Estimates, from a fitted model

# ML-estimated refraction index
Cr₃Mg₂Na₂O₁₂, 1.90
Zn₀.₉₅₆₄Hg₀.₀₂₉₆Te₀.₇₅₅Sb₀.₂₅₉, 3.08
Al0.88Ga3.12Bi2O9, 2.11
Ni₀.₁₃Sr₀.₈₇O, 1.92
Sr₂GeS₄, 2.15
Co₂Na₂S₃O₁₂, 1.61
PPb2Se2ClO8 (space group P21), 1.99
F6Rb2Ti (space group P-3m1), 1.47